All values below are estimates from a machine-learned model of what the named method would give, not calculations or measurements. Some random noise has been added.

What does ML-HSE06 give for the neutral-pair binding energy (positive when the pair is more stable than its separate neutral parts) of interstitial C in the first coordination shell of an extra F atom between lattice sites in HfSiO4? about 3.1 eV.
The ML-r2SCAN number for the segregation energy (energy change on moving the dopant from inside the semiconductor to its most stable interface site) of one Se atom in place of a host Si atom at the Pd (fcc)/SiGe(110) interface (remark: an idealized interface) is -1.9 eV.
Checked the ML-r2SCAN relaxed work of adhesion for an overlayer of TiN(001) on rhombohedral perovskite-type LaAlO3(11-20) with a sheet density of 7.4e14 Cl atoms per cm² at the buried interface (remark: not checked against measurements) and got 0.2 J/m2.
We report the ML-r2SCAN+rVV10 film-substrate work of separation (including relaxation, with the impurity remaining on the surface where it is more stable) for rutile-type IrO2(110) covered first with 14.2 B atoms per square nanometre and then with Cu3Au(111) (remark: this method has passed no lab check, and failed one on pairs that react) as 1.7 J/m2.
In ML-r2SCAN+rVV10, the separation energy per unit area (after relaxation, impurity kept on the side that minimizes the energy) associated with Co(0001) on CaF2(111) (fluorite structure) with B at a dose of 1.2e15 cm^-2 between them (remark: this method failed a lab check: a work of adhesion's change between two substrates) is 0.4 J/m2.
We consider Sn occupying one Si site as a nearest neighbour of interstitial vanadium in Si, for which the ML-HSE06 binding energy (drop in energy from two distant neutral defects to one neutral pair) is 0.6 eV.
Question: For Pt(111) on β-YF3-type YF3(010) with 9.9e14 atoms/cm² of O trapped beneath the film (remark: not checked against measurements), what is the work of separation after relaxation in ML-r2SCAN? Answer: about 0.1 J/m2.
Using ML-HSE06, we find that the pair binding strength (energy by which the neutral pair lies below its separate neutral constituents) for a single N interstitial next to Ag occupying one Ge site in SiGe, ordered as zinc blende (the real alloy is random) is 1.1 eV.
The entry for the nearest-neighbour pair of the Ru_Ga substitutional defect and an extra Ta atom between lattice sites in wurtzite GaN records the ML-HSE06 neutral binding energy (referenced to the two isolated neutral defects, positive if pairing is favoured) as 3.22 eV.
Using ML-r2SCAN, we find that the relaxed work of separation (impurity left on the energetically preferred surface) for the CuPd(110)-on-HfO2(101) (tetragonal zirconia structure) interface carrying Cl at 10.0 atoms per nm² (remark: not checked against measurements) is about 0.1 J/m2.
Density functional theory with ML-HSE06 puts the association energy (energy released on pairing, with all species neutral) for Re at a site normally held by Ge with the W_i defect as its nearest neighbour in Ge (Fd-3m) at 2.5 eV.
With the ML-r2SCAN functional, the interface segregation energy for In occupying one Ge site at the interface that Ge(110) forms with TaSi2 (remark: an idealized interface) works out to about -0.78 eV.
As for the Au(111)/α-MoB-type WB(112) stack with S at an areal density of 11.3 nm^-2 between the layers (remark: not checked against measurements), the work of separation (relaxed separated slabs minus the joined interface, per unit area, with the impurity on its preferred side) with ML-r2SCAN comes out at 0.2 J/m2.
Property: relaxed separation work (lower of the values for leaving the impurity on the film or on the substrate); system: NiAl(110) in contact with anti-rutile-type Ti2N(110) across an interface containing 2/3 ML of N (remark: this method has passed no lab check, and failed one on pairs that react); ML-r2SCAN+rVV10 value: about 2.03 J/m².
